{"formula": "TeO₂ (tellurium dioxide)", "sg": "P2₁2₁2₁, No. 19", "case": "iodine substituting for tellurium (I_{Te})", "xc": "ML-DFT-HSE06", "remark": "further charges may be stable", "(+1/0) level relative to the valence band maximum [eV]": 2.47}
{"formula": "PoGeO4", "sg": "I41/a", "case": "(001) surface", "xc": "ML-DFT-r2SCAN", "ionisation energy [eV]": 7.27}
{"formula": "junction between KNbO₃ and Ba₀.₅Pb₀.₅Hf₀.₂₅Ti₀.₇₅O₃, strained to SrSnO₃ (001)", "xc": "an ML model of a dielectric-dependent hybrid + SOC", "remark": "this method failed a lab check", "CBO (second layer relative to the first layer) [eV]": 0.38}
{"formula": "In₅Ge₃", "sg": "I4/mmm, No. 139", "xc": "ML-DFT-PBEsol", "enthalpy of formation [eV per atom]": 0.11}
{"formula": "Ti7Si3", "sg": "Im-3m", "xc": "ML-DFT-r2SCAN", "predicted electronic band gap [eV]": 0.00}
{"formula": "(213̄4)-oriented SrHfN₂ surface", "sg": "R3̄m, No. 166", "case": "from the bulk band edges", "xc": "ML-DFT-r2SCAN", "ionisation energy [eV]": 2.64}
{"formula": "V₂LaOsO₆", "sg": "Fm3̄m, No. 225", "xc": "ML-DFT-r2SCAN", "predicted electronic band gap [eV]": 0.00}
{"formula": "V-terminated V₃Si(111) (A15 type)–Pb(111) interface", "xc": "ML-r²SCAN+rVV10", "remark": "this method failed a lab check", "work of separation [J/m2]": 2.15}